Predictions of a model fitted to DFT for possibly hypothetical materials

We ran ML-r²SCAN on Tm2CdN [Cmcm] (remark: 4f levels left out) and found that its estimated bandgap energy is 0.0 eV.
We ran ML-r²SCAN on Ba3SrGeN4 [Imm2, orthorhombic] (calculated at 300 K) and found that its phonon thermal conductivity of the isotopically pure crystal is 1.7 W/(m K).
We ran ML-r²SCAN on the (101) surface of TiPt5Ge [P4/mmm] and found that its work function is 4.9 eV.
We ran ML-r²SCAN+rVV10 on NaAsSeS [Cc] (at 300 K) and found that its phonon thermal conductivity of the isotopically pure crystal is 1.1 W/(m K).
When NaSmTiO4 [P4/nmm, tetragonal] is calculated with ML-r²SCAN (remark: without LO-TO splitting), the highest phonon wavenumber at q = 0 (without LO–TO splitting) is 881 1/cm.
When Ag2Zn2SiO5 [P-1, triclinic] is calculated with ML-r²SCAN, the total (electronic + ionic) dielectric constant is 9.
We ran ML-r²SCAN+rVV10 with HSE06 band edges on the La2Zr2O7(110)/InSe(0001) [P6_3/mmc] interface and found that its band offset VBM(film) − VBM(substrate) is -0.9 eV.
We ran ML-HSE on the (411) surface of RaBe2N2 [I4/mcm] (from the bulk band edges) and found that its ionization potential is 3.2 eV.
When Ta3Cu18Ni18Ir [Immm, orthorhombic] is calculated with ML-r²SCAN, the modulus of elasticity in shear is 78 GPa.
When the Ca6CeO8(001) surface [Cmcm, orthorhombic] is calculated with ML-r²SCAN, the specific surface energy is 0.8 J m-2.
When Ni2Ti5S10 [Ama2] is calculated with ML-r²SCAN, the estimated bandgap energy is 0.0 eV.
We ran ML-r²SCAN+rVV10 on the Tl4Ag3H9Se3S13(10-10) surface [P6_3, hexagonal] and found that its specific surface energy is 0.3 J m-2.
When Ta on top of a-HfSiO4 is calculated with ML-r²SCAN (remark: a learned potential made the glass), the ideal work of separation with unrelaxed surfaces is 2.5 J m-2.
We ran ML-r²SCAN+rVV10 with HSE06 band edges on the SrZn2As2(0001)/hexagonal MoTe2(0001) interface and found that its band offset VBM(film) − VBM(substrate) is 0.7 eV.
When CoSi64 [Im-3m, cubic] is calculated with ML-HSE, the estimated bandgap energy is 0.1 eV.
We ran ML-r²SCAN with HSE06 band edges on a TiZn2/Si(111) stack, with segregated Zn (remark: this method failed a lab check) and found that its n-type Schottky barrier is 0.4 eV.